Properties predicted by machine learning for possibly hypothetical materials (not first-principles results):

ML-r²SCAN+rVV10 run on MgZn3Te4 [P-43m], Zn and Mg on each other's sites, charge: 0 finished: site-exchange energy for two neighboring atoms = -0.1 eV
ML-r2SCAN meta-GGA run on Cs10Ge4O13 [P-1] finished: effective mass of electrons = 0.4 m₀
ML-r²SCAN+rVV10 run on amorphous Si-Li-O (cation ratio Si:Li = 61:39) (remark: a learned potential made the glass) finished: formation energy per atom = -2.8 eV atom⁻¹
ML-r2SCAN meta-GGA run on a-SiO2/a-HfO2 heterostructure with a ternary oxide interlayer of 75 cation% Mo and 25 cation% Mg (remark: a learned potential made the glass; this method failed a lab check; the HfO2 is largely crystalline) finished: Vth change = -0.25 V
ML-HSE06 + spin-orbit coupling run on In0.1875Al0.5625Ga0.25As0.875P0.125/Hg0.125Mg0.875S on GaAs(110) (remark: this method failed a lab check) finished: CBO (Hg0.125Mg0.875S relative to In0.1875Al0.5625Ga0.25As0.875P0.125) = -0.3 eV
ML-r2SCAN meta-GGA run on La4RhSn12 [Im-3m] finished: ρ(300 K) = 50 μΩ-cm
ML-HSE06 hybrid DFT run on Hf3Ta3N4 [P-1] finished: estimated Eg = 0.0 eV
ML-r²SCAN+rVV10 run on 1L α-In2Se3 (octahedral In down)/RuO2(110) finished: unrelaxed work of adhesion = 0.5 J/m²
ML-HSE06 + spin-orbit coupling run on In0.125Ga0.875As/GaP0.6875Sb0.3125 interface, strained to GaAs (110) (remark: this method failed a lab check) finished: CBO (GaP0.6875Sb0.3125 relative to In0.125Ga0.875As) = 0.4 eV
ML-r²SCAN+rVV10, without spin-orbit coupling, over all directions run on MgAlB2O2F7 [Cm] finished: effective mass of electrons = 0.6 m₀
ML-r²SCAN+rVV10 with HSE06 band edges run on MoSi2(110) on MgTa2O6(101) (remark: this method failed a lab check) finished: n-type barrier height = 0.7 eV
ML-r2SCAN meta-GGA run on Zr7Ti8SnO32 [R-3m], (0001) slab finished: Ead of F using r²SCAN = 1.6 eV
ML-HSE06 hybrid DFT run on InGaF4 [C2/c] finished: estimated Eg = 3.2 eV
ML-r2SCAN meta-GGA run on TiV2Al3 [Cmmm] finished: Drude plasma frequency = 3.3 eV
ML-r2SCAN meta-GGA run on HfTi2B [Cmmm], (010) surface finished: workfunction = 3.6 eV
ML-r2SCAN meta-GGA run on PdFe6Ge6 [P6/mmm] (remark: without LO-TO splitting) finished: highest Γ-point phonon frequency = 310 1/cm
ML-r2SCAN meta-GGA run on amorphous Zn62B26Mg12 (remark: a learned potential made the glass) finished: mass density (ρ) = 5.5 g cm⁻³
ML-r2SCAN meta-GGA run on Mg3V on amorphous ZrO2 (remark: a learned potential made the glass) finished: unrelaxed W_sep = 2.0 J/m²
an ML model of the study of a defect (r²SCAN, against HSE06's band edges) run on copper zinc germanium sulfide [I-42m], Ta-on-Cu substitution (Ta_Cu) (remark: further charges may be stable) finished: energy of formation of the defect with the Fermi energy at the gap centre, in the growth limit that favours it = 4.0 eV
ML-r²SCAN with HSE06's shift run on amorphous Si19Ge19S47Te15 (remark: a learned potential made the glass; this method failed a lab check) finished: estimated Tauc band gap = 1.4 eV
ML-r2SCAN meta-GGA run on BaB4S7 [Pmn21], at 300 K finished: lattice thermal conductivity κl in the absence of isotopic disorder = 6 W m⁻¹ K⁻¹
ML-r²SCAN with hybrid band edges run on a-Ga0.8Al0.2O1.5/Si (remark: a learned potential made the glass; this method failed a lab check) finished: conduction-band offset ΔEc (Ga0.8Al0.2O1.5 relative to Si) = -0.3 eV
ML-r²SCAN+rVV10 run on 1L phosphorene/As(01-12) finished: unrelaxed work of adhesion = 0.4 J/m²
ML-r²SCAN+rVV10 run on amorphous Al15.7Zr12.8La12.8O40N18.8 (remark: a learned potential made the glass) finished: mass density (ρ) = 5.1 g cm⁻³